Machine-learning estimates, not calculations

Calculations on K on Hf's site next to interstitial O in monoclinic HfO2 (P21/c) with estimated DFT-HSE06 yield an Eb (positive = bound) for neutral defects of 1.72 eV. Calculations on the Se_Ge–Na_i center in diamond-cubic Ge with surrogate DFT-HSE06 yield an Eb (positive = bound) for Se_Ge^•• + Na_i^• + 2 e⁻ → (Se_Ge-Na_i)^• of 0.22 eV. Calculations on the Hf_Al–Li_Al center in alpha-Al2O3 with estimated DFT-HSE06 yield an Eb (positive = bound) for Hf_Al^• + Li_Al^× → (Hf_Al-Li_Al)^• of 0.62 eV. With ML-predicted DFT-HSE06, we obtain for the Si_O–Cu_i center in cubic Y2O3 (Ia-3) an Eb (positive = bound) for Si_O′′ + Cu_i′ → (Si_O-Cu_i)′′′ of 0.67 eV. With surrogate DFT-HSE06, we obtain for the Cd_Ga–Cu_i center in wurtzite GaN an Eb (positive = bound) for EF = Ev + Eg/2 of 0.81 eV. With ML-estimated DFT-HSE06, we obtain for the Fe_In–P_In center in cubic In2O3 an Eb (positive = bound) for Fermi level at the host's own trapped hole's level of -0.06 eV. Calculations on In on Ga's site next to interstitial O in InGaZnO4 (P2/m) (an ordered alloy) with ML-estimated DFT-HSE06 yield an Eb (positive = bound) for neutral defects of -0.13 eV. With ML-estimated DFT-HSE06, we obtain for the La_Al–Nb_Al center in 2H-AlN an Eb (positive = bound) for La_Al^× + Nb_Al′ → (La_Al-Nb_Al)′ of 0.48 eV.